# Learned estimates of DFT results (not calculations)

Within ML-r2SCAN, NiSc on amorphous HfO2 (remark: a learned potential made the glass) is found to have a work of separation W_sep without relaxation of 3.50 J/m².
the Al3Pd/ZrO2 interface was studied in ML-r2SCAN (remark: a learned potential made the glass), where its work of separation W_sep without relaxation equals 2.01 J/m².
Within ML-r2SCAN, the crystalline AuHf/ZrO2 interface, with 7 interfacial O atoms per nm² (remark: a learned potential made the glass) is found to have a work of separation W_sep without relaxation of 4.26 J/m².
Within ML-r2SCAN, crystalline W3Mg on amorphous Al2O3 (remark: a learned potential made the glass) is found to have a work of separation W_sep without relaxation of 2.76 J/m².
Within ML-r2SCAN, the largely disordered PtZr/Al2O3 interface (remark: a learned potential made the glass) is found to have a work of separation W_sep without relaxation of 3.63 J/m².
Within ML-r2SCAN, the LaTi/HfO2 interface, with 7 interfacial O atoms per nm² (remark: a learned potential made the glass) is found to have a work of separation W_sep without relaxation of 3.32 J/m².
Within ML-r2SCAN, the Sr3Os/HfO2 interface (remark: a learned potential made the glass) is found to have a work of separation W_sep without relaxation of 2.47 J/m².
Ni3Pb on amorphous HfO2 was studied in ML-r2SCAN (remark: a learned potential made the glass), where its work of separation W_sep without relaxation equals 0.49 J/m².
the largely disordered Ba3Ir/ZrO2 interface, with 7 interfacial O atoms per nm² was studied in ML-r2SCAN (remark: a learned potential made the glass), where its work of separation W_sep without relaxation equals 2.92 J/m².
Within ML-r2SCAN, the crystalline Mo3HfN4/Al2O3 interface (remark: a learned potential made the glass) is found to have a work of separation W_sep without relaxation of 1.67 J/m².
the InTa/SiO2 interface was studied in ML-r2SCAN (remark: a learned potential made the glass), where its work of separation W_sep without relaxation equals 0.14 J/m².
Within ML-r2SCAN, the Mo3La/Al2O3 interface (remark: a learned potential made the glass) is found to have a work of separation W_sep without relaxation of 2.32 J/m².
the largely disordered ReZn/HfO2 interface was studied in ML-r2SCAN (remark: a learned potential made the glass), where its work of separation W_sep without relaxation equals 1.82 J/m².
Within ML-r2SCAN, the crystalline Pt3W/SiO2 interface (remark: a learned potential made the glass) is found to have a work of separation W_sep without relaxation of 0.91 J/m².
Within ML-r2SCAN, the crystalline La3TiC4/HfO2 interface, with 4.5 interfacial O atoms per nm² (remark: a learned potential made the glass) is found to have a work of separation W_sep without relaxation of 3.22 J/m².
the Fe3Tc/HfO2 interface, with 7 interfacial O atoms per nm² was studied in ML-r2SCAN (remark: a learned potential made the glass), where its work of separation W_sep without relaxation equals 2.59 J/m².